According to ML-RPBE, the (01-13) facet of rhodium monotelluride in P-3m1 has a DFT-RPBE CO adsorption energy of -0.92 eV.
According to ML-r2SCAN, TiWRe in P4mm has an elastic shear modulus of 127 GPa.
At the ML-HSE06 level, beryllium nickel lead fluoride (BeNi₂PbF₈) in C2/c shows an ion-clamped dielectric constant of 2.50.
According to ML-r2SCAN, Gd6AlCd3GaCu7 in Pmm2 has a predicted band gap of 0.00 eV.
At the ML-HSE06 level, amorphous Ge₁₆Si₄₆Se₄S₃₄ (at.%) (remark: a learned potential made the glass) shows a predicted bandgap without tail states of 2.10 eV.
At the ML-HSE06 level, the (110) surface of Np(P2N6)2 in I41/a (from the bulk band edges) shows an ionization potential (IP) of 7.88 eV.
At the ML-HSE06 level, substitutional Pu on the Ga site in gallium aluminum oxide (GaAl₃O₆) in R-3 (remark: further charges may be stable) shows a (0/1-) level relative to the valence band maximum of 5.89 eV.
According to ML-r2SCAN+rVV10, amorphous Si68Mg28B4 oxide (remark: a learned potential made the glass) has a Young's modulus of elasticity of 75 GPa.
According to ML-r2SCAN+rVV10 with HSE06 band edges, TiAl(101) on a ZnF₂(100) substrate has a Schottky barrier to the conduction band of 1.12 eV.
At the ML model of a dielectric-dependent hybrid with spin–orbit coupling level, PbTiO₃/Ba₀.₅Pb₀.₅Sn₀.₂₅Ti₀.₇₅O₃, pseudomorphic on SrTiO₃(001) (remark: this method failed a lab check) shows a barrier height for holes going from PbTiO₃ to Ba₀.₅Pb₀.₅Sn₀.₂₅Ti₀.₇₅O₃ of 0.40 eV.
At the ML-r2SCAN level, Ca8RhBi2 in C2/m shows an enthalpy of formation of -0.55 eV per atom.
According to ML-r2SCAN, protactinium tin ruthenium silicide (Pa₂SnRuSi₂) in P2₁/m has an elastic shear modulus of 52 GPa.